Q: What does ML-r²SCAN+rVV10 give for PaHgRb2Cl6 in R3, rhombohedral?
A: The average volume per atom is 35.2 A^3/atom.

Task: estimate the ML-r2SCAN meta-GGA result for Rh4MnSn2 in Cmmm.
Answer: average volume per atom 16.2 A^3/atom

Q: What does ML-r2SCAN meta-GGA give for GaCrNb in Amm2, orthorhombic?
A: The average volume per atom is 15.1 A^3/atom.

Q: What does ML-r2SCAN meta-GGA give for Fe5IrAl2 in P-4m2?
A: The average volume per atom is 12.5 A^3/atom.

Q: What does ML-r2SCAN meta-GGA give for W2PuO8 in P213, cubic?
A: The average volume per atom is 19.0 A^3/atom.

Q: What does ML-r2SCAN meta-GGA give for ScInTeO6 in P-31c?
A: The average volume per atom is 12.0 A^3/atom.

Task: estimate the ML-r²SCAN+rVV10 result for Si3H9BF3Sb in P21/m, monoclinic.
Answer: average volume per atom 14.1 A^3/atom

Q: What does ML-r2SCAN meta-GGA give for La3CF5 in C2/c, monoclinic?
A: The average volume per atom is 16.8 A^3/atom.